Surrogate-model predictions

| Formula | Space group | Case | Theory | Remark | Result |
|---|---|---|---|---|---|
| monoclinic HfO2 | - | O_{Hf}–Re_{Hf} pair | estimated HSE06 | shallow levels aren't counted | (3+/2+) level relative to the valence band maximum 1.9 eV |
| hexagonal La2O3 | P-3m1 | Ge on La's site next to Lu on La's site | ML-estimated HSE06 | shallow levels aren't counted | (2+/+) level relative to the valence band maximum 0.56 eV |
| tetragonal SrTiO3 | - | C_{Sr}–In_{Sr} pair | ML-estimated HSE06 | shallow levels aren't counted | (3+/+) level relative to the valence band maximum 2.29 eV |
| cubic Sc2O3 | Ia-3 | Lu on Sc's site next to Ta on Sc's site | ML-estimated HSE06 | shallow levels aren't counted | (+/0) level relative to the valence band maximum 4.69 eV |
| diamond-cubic Ge | Fd-3m, No. 227 | Au_{Ge}–I_{Ge} pair | ML-predicted HSE06 | shallow levels aren't counted | (+/0) level relative to the valence band maximum 0.36 eV |
| β-Ga2O3 | - | As_{O}–C_{Ga} pair | ML-estimated HSE06 | shallow levels aren't counted | (4+/2+) level relative to the valence band maximum 1.6 eV |
| C-type Y2O3 | - | Se_{O}–V_{Y} pair | estimated HSE06 | shallow levels aren't counted | (3+/2+) level relative to the valence band maximum 1.14 eV |
| monoclinic ZrO2 | P21/c | vacancy of Zr next to interstitial vanadium (V, which isn't a vacancy) | ML-predicted HSE06 | shallow levels aren't counted | (3+/2+) level relative to the valence band maximum 0.67 eV |